# Machine-learning estimates (not first-principles results)

We ran ML-r2SCAN meta-GGA on a film of crystalline HfNb on a-Al2O3, with 4.5 interfacial O atoms per nm² (remark: a learned potential made the glass; this method failed a lab check) and found that its effective work function (EWF) is 3.69 eV.

When the (130) tetragonal CsRbNa2Li12Si4O16 surface in No. 87 is calculated with ML-r2SCAN meta-GGA, the surface formation energy is 0.75 J/m².